# Neural-network predictions (not simulated directly)

Fm-3m AcH2(111) on Fm-3m ScN(100); ML-r2SCAN+rVV10 with HSE06 band edges (remark: this method failed a lab check); electron barrier: -0.14 eV
I4/mmm Gd₂BiO₂(101)/Pnma tin monosulfide (100) interface; ML-r2SCAN+rVV10 with HSE06 band edges (remark: this method failed a lab check; 4f levels left out); electron barrier: 0.26 eV
P6/mmm YCu5(10-10) on R-3m RbTbS2(10-11); ML-r2SCAN+rVV10 with HSE06 band edges (remark: this method failed a lab check; 4f levels left out); electron barrier: 0.41 eV
Im-3m Ta(110) on Pnma CaH2(001); ML-r2SCAN+rVV10 with HSE06 band edges (remark: this method failed a lab check); electron barrier: 0.76 eV
Fm3̄m triiron silicide (111)/R3̄c zinc carbonate (101̄4) interface; ML-r2SCAN+rVV10 with HSE06 band edges (remark: this method failed a lab check); electron barrier: 2.13 eV
Im3̄m niobium(100)/R3m molybdenum disulfide (0001) interface; ML-r2SCAN+rVV10 with HSE06 band edges (remark: this method failed a lab check); electron barrier: 0.66 eV
P42/mnm CrO2(110) on I-42d AgGaS2(101); ML-r2SCAN+rVV10 with HSE06 band edges (remark: this method failed a lab check); electron barrier: 1.91 eV
I4/mcm dihafnium silicide (101)/R3̄m ScAlCO(112̄0) interface; ML-r2SCAN+rVV10 with HSE06 band edges (remark: this method failed a lab check); electron barrier: 0.46 eV
P63/mmc Sr(10-11) on I4/mmm La2O2Te(103), fit 2; ML-r2SCAN+rVV10 with HSE06 band edges (remark: this method failed a lab check); electron barrier: 0.51 eV
P4/nmm CuMnAs(110)/R3̄m GST124(0001) interface; ML-r2SCAN+rVV10 with HSE06 band edges (remark: this method failed a lab check); electron barrier: -0.10 eV
P6/mmm yttrium disilicide (112̄0)/P6₃/mmc lithium phosphide (0001) interface; ML-r2SCAN+rVV10 with HSE06 band edges (remark: this method failed a lab check); electron barrier: 0.25 eV
P6₃/mmc Nb₄AlC₃(0001)/Fm3̄m lanthanum nitride (100) interface; ML-r2SCAN+rVV10 with HSE06 band edges (remark: this method failed a lab check); electron barrier: -0.48 eV
Pm-3m PrCd(110) on Fm-3m CdO(100); ML-r2SCAN+rVV10 with HSE06 band edges (remark: this method failed a lab check; 4f levels left out); electron barrier: -1.07 eV
Pm3̄m MgAg(111)/P2₁/c zirconia(111̄) interface; ML-r2SCAN+rVV10 with HSE06 band edges (remark: this method failed a lab check); electron barrier: 0.68 eV
Fm3̄m silver(110)/R3̄m SrZrN₂(101̄4) interface, lattice match 2; ML-r2SCAN+rVV10 with HSE06 band edges (remark: this method failed a lab check); electron barrier: 0.06 eV
Im-3m Mo(110) on R-3m CuFeO2(01-12); ML-r2SCAN+rVV10 with HSE06 band edges (remark: this method failed a lab check); electron barrier: 0.80 eV
I4/mmm indium(001)/F4̄3m boron nitride (110) interface; ML-r2SCAN+rVV10 with HSE06 band edges (remark: this method failed a lab check); electron barrier: 2.04 eV
Pm3̄m ruthenium aluminide (100)/Fm3̄m rubidium bromide (100) interface; ML-r2SCAN+rVV10 with HSE06 band edges (remark: this method failed a lab check); electron barrier: 1.21 eV
P6/mmm BaAg5(11-21) on Cc Cu2SiS3(010); ML-r2SCAN+rVV10 with HSE06 band edges (remark: this method failed a lab check); electron barrier: 1.41 eV
Fm3̄m copper(110)/Fm3̄m lithium chloride (100) interface; ML-r2SCAN+rVV10 with HSE06 band edges (remark: this method failed a lab check); electron barrier: 3.52 eV
P6₃/mmc AlTi₄N₃(0001)/Fddd indium oxyfluoride (101) interface; ML-r2SCAN+rVV10 with HSE06 band edges (remark: this method failed a lab check); electron barrier: -0.33 eV
P63/mmc Nb4AlC3(0001) on Fm-3m LiF(100); ML-r2SCAN+rVV10 with HSE06 band edges (remark: this method failed a lab check); electron barrier: 5.03 eV
I4/mmm indium(110)/P31c silicon nitride (101̄0) interface; ML-r2SCAN+rVV10 with HSE06 band edges (remark: this method failed a lab check); electron barrier: 4.05 eV
P63/mmc Co(0001) on R-3m NaYS2(10-11); ML-r2SCAN+rVV10 with HSE06 band edges (remark: this method failed a lab check); electron barrier: 0.77 eV